Predictions of a model fitted to DFT for known or invented materials:

With ML-r2SCAN+rVV10, we obtain for GeO2-TiO2-Al2O3 glass (molar ratio 69.6:21.7:8.7) (remark: a learned potential made the glass) an elastic modulus (E) of 61 GPa.